Task: estimate the ML-DFT-r2SCAN result for the (110) surface of Cu(NF3)Cl in I213.
Answer: IP 7.8 eV